formula & theory & remark & formation energy per atom [eV/atom] \\
\hline
non-crystalline tin hafnium zinc aluminum oxide (Sn$_{0.35}$Hf$_{0.26}$Zn$_{0.21}$Al$_{0.18}$O$_{1.7}$) & ML-r²SCAN+rVV10 & a learned potential made the glass & -2.5 \\
amorphous 57.5La$_{2}$O$_{3}$-22SiO$_{2}$-14.2HfO$_{2}$-6.3ZrO$_{2}$ (mol%) & ML-r²SCAN+rVV10 & a learned potential made the glass & -3.7 \\
non-crystalline Te/Ti-doped HfO$_{2}$ (7 cation % Te and 6 cation % Ti) & ML-r²SCAN+rVV10 & a learned potential made the glass & -3.5 \\
a-Co-Hf-B (24 at.% Hf and 18 at.% B, balance Co) & ML-DFT-r2SCAN & a learned potential made the glass & -0.2 \\
non-crystalline silicon tungsten tellurium oxide (Si$_{0.49}$W$_{0.27}$Te$_{0.24}$O$_{2.27}$) & ML-r²SCAN+rVV10 & a learned potential made the glass & -2.3 \\
non-crystalline Te-Se-Sb (31 at.% Se and 27 at.% Sb, balance Te) & ML-r²SCAN+rVV10 & a learned potential made the glass & 0.0 \\
amorphous Zn14S64As22 & ML-r²SCAN+rVV10 & a learned potential made the glass & -0.2 \\
amorphous Ge39S49Te12 & ML-r²SCAN+rVV10 & a learned potential made the glass & -0.2 \\